Surrogate-model predictions

Within estimated r2SCAN, Zn migration by the interstitial mechanism in AlAs (space group F-43m) (zinc-blende, charge +2) is found to have a migration barrier of 0.43 eV.

Within ML-HSE06, Be replacing La complexed with Sc replacing La (BeLa–ScLa) in rhombohedral lanthanum aluminium oxide (remark: shallow levels aren't counted) is found to have a (+1/0) defect level above the top of the valence band of 0.6 eV.

Interstitial Mn diffusion in tetragonal tin(II) oxide (charge state +2) was studied in ML-predicted r2SCAN, where its migration barrier equals 0.58 eV.

Within ML-HSE06, I replacing As complexed with a B vacancy defect (IAs–VB) in zincblende boron monoarsenide is found to have a pairing energy for (I$_{\mathrm{As}}$-v$_{\mathrm{B}}$)$^{0}$ formed from I$_{\mathrm{As}}^{+2}$ + v$_{\mathrm{B}}^{-2}$ (positive = bound) of 3.25 eV.

Within estimated HSE06, Zr replacing W complexed with interstitial F (Zr$_{\mathrm{W}}$–F$_{\mathrm{i}}$) in 2H-tungsten(IV) selenide is found to have a pairing energy for neutral pair from neutral constituents (positive = bound) of 0.54 eV.

Within surrogate HSE06, Re replacing Ga complexed with a native Ga interstitial (Re$_{\mathrm{Ga}}$–Ga$_{\mathrm{i}}$) in wurtzite gallium mononitride (space group P6$_3$mc, hexagonal) (remark: shallow levels aren't counted) is found to have a (+5/+4) defect level above the top of the valence band of 0.18 eV.

Mg replacing Hf complexed with N replacing O (MgHf–NO) in zircon-type hafnium(IV) silicate was studied in surrogate HSE06, where its pairing energy for neutral pair from neutral constituents (positive = bound) equals 2.98 eV.

Ta replacing Al complexed with interstitial N (Ta$_{\mathrm{Al}}$–N$_{\mathrm{i}}$) in corundum (aluminum(III) oxide) was studied in estimated HSE06, where its pairing energy for (Ta$_{\mathrm{Al}}$-N$_{\mathrm{i}}$)$^{-1}$ formed from Ta$_{\mathrm{Al}}^{0}$ + N$_{\mathrm{i}}^{-1}$ (positive = bound) equals 1.13 eV.

Si on In's site next to Sr on In's site in bixbyite In2O3 (space group Ia-3) was studied in ML-predicted HSE06, where its pairing energy for (Si$_{\mathrm{In}}$-Sr$_{\mathrm{In}}$)$^{+2}$ formed from Si$_{\mathrm{In}}^{+1}$ + Sr$_{\mathrm{In}}^{+1}$ (positive = bound) equals 0.82 eV.

Si replacing Ti complexed with interstitial Cl (Si$_{\mathrm{Ti}}$–Cl$_{\mathrm{i}}$) in anatase titanium(IV) oxide was studied in estimated HSE06, where its pairing energy for neutral pair from neutral constituents (positive = bound) equals 0.38 eV.

Ag replacing Zn complexed with Ga replacing O (AgZn–GaO) in zincite (zinc monoxide) was studied in ML-estimated HSE06 (remark: shallow levels aren't counted), where its (+1/0) defect level below the bottom of the conduction band equals 0.92 eV.

Interstitial Re diffusion in zircon-type ZrSiO$_4$ (charge state +1) was studied in ML-estimated r2SCAN, where its migration barrier equals 1.26 eV.